Nd5SeS5 (space group C2/m) | ML-r²SCAN | bandwidth of hyperbolic dispersion: 0.00 eV